* I4/mmm Ba2PbO4(112) on P4/ncc Sr3SiO5(101): ML-r2SCAN+rVV10 with HSE06 band edges VBO (Ba2PbO4 relative to Sr3SiO5) -0.24 eV
* Zn2GeSiP4 (I-4), Cu-for-Zn substitution: ML-r2SCAN with HSE06 band edges (remark: further charges may be stable) acceptor ionization energy (0/1−) 0.27 eV
* Cs2RbBi (P63/mmc): ML-r2SCAN+rVV10 electron band mass 0.146 m0
* Sc2WN (P4/mmm), (110) facet: ML-RPBE E_ads of OH (RPBE) -1.95 eV
* La4Ti3O12 (P-3): ML-r²SCAN static relative permittivity 58.7
* AlGaAs (62.5% Al)–In0.125Ga0.875As0.6875P0.3125 heterointerface, (001) orientation, at the in-plane lattice constant of GaAs: ML-HSE06 with spin–orbit coupling (remark: this method failed a lab check) VBO (Al0.625Ga0.375As relative to In0.125Ga0.875As0.6875P0.3125) -0.25 eV
* Ba2LiYTh31Cu (R3m): ML-r²SCAN predicted energy band gap 0.00 eV
* β-Al0.5In0.5GaO3–β-Al0.25In0.25Ga1.5O3 heterointerface, (001) orientation, at the in-plane lattice constant of β-Al0.5In0.5GaO3: an ML model of a dielectric-dependent hybrid with spin–orbit coupling (remark: this method failed a lab check) VBO (β-Al0.5In0.5GaO3 relative to β-Al0.25In0.25Ga1.5O3) 0.14 eV
* C6Li16Cl4N2Sr (P21/c): ML-r2SCAN+rVV10 electron band mass 1.04 m0
* MnIr2 (Pnma), (210) surface: an ML model of the study of adsorption in HSE06+D4 (starting from r2SCAN's structures) ΔE_ads(CO) at the HSE06-D4 level -2.51 eV
* Ti3Al2VO10 (Cmc21): ML-r2SCAN+U (remark: without LO-TO splitting) highest optical phonon frequency at Γ 812 cm-1
* Mo2C (010) [Pbcn] deposited on Sr3SiO5 (100) [P4/ncc]: ML-r2SCAN+rVV10 with HSE06 band edges (remark: this method failed a lab check) electron barrier height 2.44 eV